## In7GaFe8Ni16O40 (P-1)
ML-r2SCAN+U and HSE06 results
electronic permittivity: 4.83

## monoclinic AgAsO2 (P2_1)
ML-HSE06 results
electronic permittivity: 4.11

## monoclinic C12H12O4 (C2/m)
ML-r2SCAN and r2SCAN+rVV10 results
electronic permittivity: 2.95

## triclinic BiZrO4 (P-1)
ML-r2SCAN results
electronic permittivity: 5.79

## KCu(SO4)F (P-1)
ML-r2SCAN+U and HSE06 results
electronic permittivity: 2.45

## orthorhombic Ba2PN3 (Pbcm)
ML-HSE06 results
electronic permittivity: 4.89

## monoclinic InGaTe2 (P2_1/c)
ML-HSE06 results
electronic permittivity: 10.1

## Ba10As2Se7 (P21/c)
ML-HSE06 results
electronic permittivity: 5.46

## rhombohedral KBaCaZnSb2Pb (R3)
ML-r2SCAN and r2SCAN+rVV10 results
electronic permittivity: 11.8

## KYF4 (Pnma)
ML-HSE06 results
electronic permittivity: 2.16

## orthorhombic cesium hexafluorozirconate (Cs2ZrF6) (Pmma)
ML-HSE06 results
electronic permittivity: 2.21

## Sr3Sn2Al6O16 (P-1)
ML-r2SCAN results
electronic permittivity: 2.92

## monoclinic SrBiO3
ML-r2SCAN results
electronic permittivity: 7.09

## hexagonal Cs3(SO3)F (P6_3/m)
ML-HSE06 results
electronic permittivity: 2.37

## monoclinic RbH2AsO4 (Cc)
ML-HSE06 results
electronic permittivity: 2.33

## tetragonal Al4SnTe4 (I-4)
ML-HSEsol results
electronic permittivity: 8.4